Q: What does ML-r2SCAN give for NaNbAlN11 [I-42d]?
A: The r2SCAN gap without SOC is 2.30 eV.

Q: What does ML-r2SCAN+rVV10 give for Te2Pd3Pt9AuSe3 [C2]?
A: The cohesive energy per atom is 4.85 eV per atom.

Q: What does ML-r2SCAN give for a neutral lanthanum monovacancy in RbLa(SeO4)2 [P-1] (La-rich limit)?
A: The net magnetic moment change Δμ is 1.07 μ_B.

Task: estimate the ML-r2SCAN result for Li2MgAl5 [I4/mmm].
Answer: total solar absorptance of an opaque surface 21.6 %

Task: estimate the ML-r2SCAN result for PdPtBi6 [R-3].
Answer: cohesive energy including spin-orbit coupling 2.60 eV per atom

Task: estimate the ML-HSE06 result for Rb2Li2TiSe4 [C222].
Answer: estimated band gap in the presence of spin-orbit coupling 2.78 eV

Q: What does ML-r2SCAN give for ScZrRh [Pnma]?
A: The total solar absorptance of an opaque surface is 47.5 %.

Q: What does ML-r2SCAN give for Sn(PO4)F [Pnma]?
A: The intensity of the strongest IR band is 1314 km/mol.

Task: estimate the ML-r2SCAN result for Sr4Zn6In6Ag5 [Cc].
Answer: lowest plasma frequency ω_p 2.99 eV

Q: What does ML-r2SCAN give for TeY2Al2 [Cmcm]?
A: The dielectric loss factor ε″ at 633 nm wavelength is 14.4.

Task: estimate the ML-r2SCAN+U shifted to the HSE06 gap result for MnLu2O4 [P-31m].
Answer: index of refraction for c-polarized light (589 nm) 1.98

Q: What does ML-r2SCAN give for CaTi15AlCo4 [P4mm]?
A: The E is 131 GPa.